Surrogate-model predictions for known or invented materials (not simulated directly):

Q: What does ML-DFT-r2SCAN give for the (40-3) surface plane of PdAuZn$_4$ (space group C2/m)?
A: The E$_{vac}$ − E$_F$ is 4.68 eV.

Task: estimate the ML-DFT-HSE06 result for N incorporated on the Se sublattice in Cu$_2$MgSiSeS$_3$ (space group Cm) (remark: further charges may be stable).
Answer: (0/−1) acceptor level above the valence band 0.56 eV

Q: What does ML-HSE06+SOC give for In0.125Al0.5625Ga0.3125Sb/InAs on InP(001) (remark: this method failed a lab check)?
A: The E$_c$(InAs) - E$_c$(In$_{0.125}$Al$_{0.5625}$Ga$_{0.3125}$Sb) is -1.07 eV.

Task: estimate the ML-DFT-HSE06 result for scandium(III) molybdate (Sc$_2$Mo$_3$O$_{12}$) (space group Pm).
Answer: estimated bandgap energy 4.88 eV

Q: What does ML-RPBE give for the (010) surface plane of ScNiAl$_2$ (space group Cmcm)?
A: The RPBE adsorption energy of C is 1.51 eV.

Q: What does ML-DFT-r2SCAN give for an isolated Ge solute atom in hafnium metal (Hf) (space group P6$_3$/mmc)?
A: The solution energy E$_{sol}$ (elemental solute reference) is -0.63 eV.

Task: estimate the ML-DFT-r2SCAN result for LaNi$_2$In$_3$ (space group Cmcm).
Answer: intrinsic resistivity at 300 K 33.6 micro-ohm cm

Q: What does ML-r2SCAN with HSE06 band edges give for P incorporated on the O sublattice in lanthanum sesquioxide (La$_2$O$_3$) (space group Ia-3) (in the growth that favours it most) (remark: further charges may be stable)?
A: The formation energy ΔE$_f$ with the Fermi level at the center of the bandgap is 2.41 eV.

Task: estimate the ML-r2SCAN with HSE06's shift result for amorphous Ni53Zn47 oxide (remark: a learned potential made the glass; this method failed a lab check).
Answer: estimated optical band gap E$_g$ from the Tauc plot 2.83 eV

Q: What does ML-DFT-r2SCAN give for the (010) surface plane of Ag$_2$Zn$_3$Al$_3$ (space group C2/m)?
A: The surface energy is 0.82 J m⁻².

Q: What does ML-r2SCAN on a learned potential's paths give for Mn vacancy migration in Sc$_2$MnB$_6$ (space group Pbam) (path: the easiest)?
A: The migration barrier is 3.37 eV.

Task: estimate the ML-DFT-r2SCAN result for sodium metagallate (NaGaO$_2$) (space group Pmmm) (remark: without LO-TO splitting).
Answer: ω$_{max}$(Γ) 621 cm-1

Q: What does ML-r2SCAN+rVV10 give for bilayer SnP2S6 (remark: this method failed a lab check)?
A: The work of adhesion is 0.245 J m⁻².

Q: What does ML-r2SCAN+rVV10 give for the (001) surface plane of C$_{20}$H$_{24}$N$_8$O$_6$S$_6$ (space group P-1)?
A: The IP is 5.47 eV.

Task: estimate the ML-DFT-r2SCAN result for the largely disordered YZr/a-HfO$_2$ interface, with 4.5 O/nm² at the interface (remark: a learned potential made the glass; this method failed a lab check).
Answer: effective metal work function 3.36 eV

Q: What does ML-DFT-r2SCAN give for a pair of Zn_Ho and Ho_Zn antisite defects in Ho$_{14}$Zn$_{21}$Si$_2$Rh$_3$ (space group Pm) (charge: 0)?
A: The formation energy of a pair of neighbouring anti-site defects is 1.55 eV.

Task: estimate the ML-r2SCAN+rVV10 with HSE06 band edges result for monolayer Bi2Se3 on Fe(110) (remark: this method failed a lab check).
Answer: barrier height Φ$_{Bn}$ -0.59 eV

Q: What does ML-DFT-r2SCAN give for amorphous cobalt-nitrogen-hydrogen (67 at.% Co, 14 at.% N and 19 at.% H, 1.885 g/cc) (remark: a learned potential made the glass)?
A: The static dielectric constant ε$_0$ is 13.2.

Q: What does ML-DFT-r2SCAN give for an isolated Au solute atom in columbium (Nb) (space group Im-3m)?
A: The solution energy E$_{sol}$ (elemental solute reference) is -0.66 eV.

Q: What does ML-DFT-r2SCAN give for AcSb$_4$O$_6$ (space group P4/mmm)?
A: The estimated bandgap energy is 0.00 eV.

Task: estimate the ML-DFT-r2SCAN result for (Cs,Hg)O$_x$-inserted amorphous SiO$_2$/HfO$_2$ (inserted cations: 50% Cs, 50% Hg) (remark: a learned potential made the glass; this method failed a lab check; the HfO2 is largely crystalline).
Answer: V$_{th}$ shift -1.664 V

Q: What does ML-r2SCAN+rVV10 give for monolayer titanium trisulfide contacted by Td-MoTe$_2$?
A: The unrelaxed W$_{sep}$ is 0.32 J m⁻².

Q: What does ML-r2SCAN with HSE06 band edges give for O incorporated on the P sublattice in GeSi$_2$P$_4$ (space group C2) (remark: further charges may be stable)?
A: The (0/−1) acceptor level above the valence band is 0.83 eV.

Q: What does ML-DFT-r2SCAN give for MnPd$_6$Ag (space group P4/mmm)?
A: The shear modulus G is 48.5 GPa.